All results below come from a machine-learned surrogate that estimates what the named method would give; none is a calculation or measurement. Some random noise has been added.

Result for SiGe (F-43m) with Ru at a site normally held by Ge sitting right next to the V_Si defect, ML-HSE06 level, neutral-pair binding energy: about 1.7 eV.
The work of separation that ML-r2SCAN+rVV10 assigns to an interface holding 1.4e15 atoms/cm² of N between Cu(111) and MoSi-ended A15-type Mo3Si(001) (remark: this method has passed no lab check, and failed one on pairs that react) is about 2.26 J/m2.
Result for Ta at an interstitial site at the interface that SiGe(001) forms with YGe (remark: an idealized interface), ML-r2SCAN level, dopant segregation energy: about -2.3 eV.
Going by ML-HSE06, the binding energy (drop in energy from two distant neutral defects to one neutral pair) for Fe on the Si sublattice and Sb at a site normally held by Si side by side in β-Si3N4 should be 4.3 eV.
According to ML-HSE06, the defect-pair binding energy for Ga substituting for Ge immediately neighbouring Sn substituting for Ge in SiGe (F-43m) (remark: all defects neutral) equals about 0.3 eV.
For SiGe, ordered as zinc blende (the real alloy is random) with Pt at a site normally held by Ge sitting right next to In on the Ge sublattice, the pair binding energy (energy of the isolated neutral defects minus that of the neutral pair) expected from ML-HSE06 is 0.05 eV.
